We used a machine-learned model to estimate what the named method would give for every value below; these are not calculations or measurements. Some random noise has been added.

ML-estimated HSE06 binding energy (energy released when two neutral defects form a neutral pair) for the Fe-on-In substitution and Ti at an interstitial site side by side in InP (F-43m): about 1.77 eV.
[ML-estimated HSE06] The neutral-pair binding energy for one Na atom in place of a host Sn atom and the As_O substitutional defect in adjacent positions in the SnO2 (P42/mnm) lattice is 5.70 eV.
The entry for the Cl_Se substitutional defect as a nearest neighbour of the Sc-on-W substitution in monolayer WSe2 records the ML-estimated HSE06 pairing energy (isolated neutral defects minus neutral pair, positive if bound) as about 2.0 eV.
We report the ML-estimated HSE06 defect-pair binding energy for a complex of the B interstitial and Ag occupying one Al site at nearest-neighbour separation in AlAs (F-43m) (remark: all defects neutral) as about 3.4 eV.
Going by ML-estimated HSE06, the pair stabilization energy (energy saved by combining two neutral defects into a neutral complex) for the nearest-neighbour pair of the Ta_i defect and Sr at a site normally held by Hf in monoclinic HfO2 should be 6.0 eV.
The ML-estimated HSE06 data give the defect-defect binding energy for a single Re atom replacing Zr and interstitial S side by side in ZrO2 (P21/c) (remark: all defects neutral) as about 1.6 eV.
The short answer is that the ML-estimated HSE06 neutral binding energy (referenced to the two isolated neutral defects, positive if pairing is favoured) for the W interstitial with a single Zn interstitial as its nearest neighbour in wurtzite BeO is 0.26 eV.
